Estimates from a network trained on simulations for known or invented materials (not simulated directly):

compound  space group  method  estimated bandgap [eV]
Ag2CdGeSTe3  Cm  ML-HSE06  0.8